Compound & Symmetry & Functional & Interband ε2 (1 eV) \\
\hline
Pt17Ge9 & Cm & ML-r2SCAN & 39.7 \\
Ca4GeC2Bi & P-6m2 & ML-r2SCAN & 8.6 \\
Y2Pt9Ge & P4/mmm & ML-r2SCAN & 29.9 \\
Pd3Hf2As & Cmc21 & ML-r2SCAN & 28.7 \\
TaIn6Zn & P4/mmm & ML-r2SCAN & 60 \\
Y4TiCrIn8Ir2 & Pmm2 & ML-r2SCAN & 31.6 \\
La3Al2Sn2 & Immm & ML-r2SCAN & 19.3 \\
Li4Pd2Ga & P6_3/mmc & ML-r2SCAN & 27.6 \\
Y2CoPtSi4 & Amm2 & ML-r2SCAN & 23.0 \\
BaCa2MnO & P-3m1 & ML-r2SCAN+rVV10 & 16.4 \\
Ti4ZnRh3 & I4/mmm & ML-r2SCAN & 40.3 \\
KSr3Mg3Al8Rh3 & P-3m1 & ML-r2SCAN & 24.6 \\
YSi8Te7As7S & P-3m1 & ML-r2SCAN & 2.61 \\
Y2Ti6NbNi3Ir6 & Fmmm & ML-r2SCAN & 36.7 \\
Ti3AlP & Cmcm & ML-r2SCAN & 26.8 \\
Co4AuC3 & P6_3/mmc & ML-r2SCAN & 39.2 \\
Sr2ZnGa3Al4 & P-4m2 & ML-r2SCAN & 20.8 \\
Ti2Ru3Ge & P4/mmm & ML-r2SCAN & 14.5 \\
ScMn4N12 & Im-3 & ML-r2SCAN & 15.0 \\
Sc2Ni6Sb5 & I4/mmm & ML-r2SCAN & 27.1 \\
SmCoIn3 & I4mm & ML-r2SCAN & 30.9 \\
NiGa2 & I4/mcm & ML-r2SCAN & 30.0 \\
NbCuGeMn & P4/nmm & ML-r2SCAN & 33.8 \\
Sc4BiAs2Se & P2/m & ML-r2SCAN+rVV10 & 7.4 \\